Surrogate-model predictions

Calculations on Mo(110) on B-ended ReB2(0001) (rhenium diboride structure) with ML-predicted r2SCAN+rVV10 (remark: this method has passed no lab check, and failed one on pairs that react) yield a work of separation of 4.8 J/m².
Calculations on the Ti4O5(001) [I4/m]/silver indium oxide (01-12) [R-3m] interface with ML-predicted r2SCAN+rVV10 (remark: this method failed a lab check: work of separation) yield a work of separation of 1.9 J/m².
Calculations on the LaPb3(100) [Pm-3m]/vanadium aluminum carbide (0001) [P6_3/mmc] interface with ML-predicted r2SCAN+rVV10 yield a work of separation of 2.9 J/m².
With ML-predicted r2SCAN+rVV10, we obtain for the yttrium disilicide (10-10) [P6/mmm]/molybdenum(100) [Im-3m] interface a work of separation of 4.5 J/m².
Calculations on C2/m Nb2Se(001) on Fm-3m Co2MnSi(111) with ML-predicted r2SCAN+rVV10 yield a work of separation of 2.6 J/m².
With ML-predicted r2SCAN+rVV10, we obtain for the tetrapalladium sulfide (001) [P-42_1c]/Cu3Au(100) [Pm-3m] interface a work of separation of 3.9 J/m².
With ML-predicted r2SCAN+rVV10, we obtain for P63/mmc Pt2Si3(10-10) on P4/nmm BiOI(001) (remark: this method failed a lab check: work of separation) a work of separation of 0.4 J/m².
Calculations on P213 FeSi(110) on P2/c ZnWO4(111) with ML-predicted r2SCAN+rVV10 yield a work of separation of 1.1 J/m².